Surrogate-model predictions

crystal	functional	remark	work of separation W_sep [J m-2]
Ru(10-11)/NbAs2(20-1) stack	ML-estimated r²SCAN+rVV10	-	3.94
AuZn(100)/ZnSnP2(100) stack	ML-estimated r²SCAN+rVV10	this method failed a lab check: work of separation	1.4
Rh2S3(100)/BaZnOS(001) stack	ML-estimated r²SCAN+rVV10	-	0.58
Ni(001)–TaN(110) (rock salt structure) interface	ML-estimated r²SCAN+rVV10	this method has passed no lab check, and failed one on pairs that react	4.03
P4/nmm CuMnAs(001) on I-42m Cu2CdSiTe4(103)	ML-estimated r²SCAN+rVV10	this method failed a lab check: work of separation	1.69
NdCd(111)/YMg(110) stack	ML-estimated r²SCAN+rVV10	-	1.83
Nd(0001)/PrN(100) stack	ML-estimated r²SCAN+rVV10	this method failed a lab check: work of separation	1.52
Hf5Si3(10-10)/BiAlO3(11-20) stack	ML-estimated r²SCAN+rVV10	this method failed a lab check: work of separation	4.12
1T'-MoTe2(001)/Mo2C(101) stack	ML-estimated r²SCAN+rVV10	-	1.85
hexagonal La(0001)/Mn5Ge3(10-10) stack	ML-estimated r²SCAN+rVV10	-	2.51
Au(110)/Ti(10-11) stack	ML-estimated r²SCAN+rVV10	-	4.06
hexagonal GaN(11-20)/BaSiN2(010) stack	ML-estimated r²SCAN+rVV10	-	0.6
Re(10-10)/LaTe(100) stack	ML-estimated r²SCAN+rVV10	-	2.54
Fm-3m Cu(100) on R3m KNO3(11-20)	ML-estimated r²SCAN+rVV10	this method failed a lab check: work of separation	0.6
Sc2O2S(0001)/Xe(100) stack	ML-estimated r²SCAN+rVV10	-	0.17
Pnma SrTa2O6(001) on Pnma YAlO3(001)	ML-estimated r²SCAN+rVV10	-	1.73
tetragonal MoO2(101)/Fe(110) stack	ML-estimated r²SCAN+rVV10	-	2.79
CdP2(110)/CaSnF6(01-12) stack	ML-estimated r²SCAN+rVV10	-	0.54
MnAs(10-11)/LaCu2(10-11) stack	ML-estimated r²SCAN+rVV10	-	2.3
HfSe3(001)/MgB4(001) stack	ML-estimated r²SCAN+rVV10	-	1.16
Ti2O(10-10)/Ir(111) stack	ML-estimated r²SCAN+rVV10	-	6.23
Sr(10-11)/Ni3B(010) stack	ML-estimated r²SCAN+rVV10	-	2.69
LaGa2(10-12)/Mg3NF3(100) stack	ML-estimated r²SCAN+rVV10	this method failed a lab check: work of separation	1.08
TiAl(101)–MgTiO3(0001) (ilmenite structure) interface	ML-estimated r²SCAN+rVV10	this method failed a lab check: a work of adhesion's change between two substrates	1.72